FAlPd6 (space group P4/mmm, #123); ML-r²SCAN; ε′(633 nm) -6
HfLaNi2Cu2Ga2 (space group P-4m2, #115); ML-r²SCAN; ρ·λ 15 ×10⁻¹⁶ Ω m²
RbBC3ClF9 (space group P213); ML-HSE06; estimated minimum vertical gap between the valence and conduction bands 8.4 eV
La2Cu3Zn4 (space group Fmmm); ML-r²SCAN; interband ε2 at 5 eV 7.3
Sr4AuO2As2 (space group C2/m, #12); ML-r²SCAN+rVV10; ωp,max 2.8 eV
LiBe2AlS4 (space group I-4); ML-r²SCAN; total magnetic moment per atom 0.00 μB per atom
Na3Cr(VO4)2 (space group C2/m); ML-r²SCAN+U; energy offset ΔE to the next same-spin valence band 0.10 eV
Na2MgCeF8 (space group I-4m2, #119); ML-r²SCAN shifted to the HSE06 gap; absorption threshold for vertical transitions at α = 10 μm⁻¹ 4.9 eV